Surrogate-model predictions

Cu$_{3}$AsS$_{4}$(010) [Pmn2$_{1}$] deposited on CuPN$_{2}$(110) [I$\bar{4}$2d] | ML-r2SCAN+rVV10 | work of separation: 1 J/m²
Pnma SrNbO3(010) on Fm-3m BaO(100) | ML-r2SCAN+rVV10 (remark: this method failed a lab check: work of separation) | work of separation: 2.79 J/m²
zinc germanium arsenide (101) [I$\bar{4}$2d] deposited on lithium oxide (111) [Fm$\bar{3}$m] | ML-r2SCAN+rVV10 | work of separation: 0.36 J/m²
R-3 Mo3Te4(10-11) on P4/mmm PdHg(101) | ML-r2SCAN+rVV10 | work of separation: 1.11 J/m²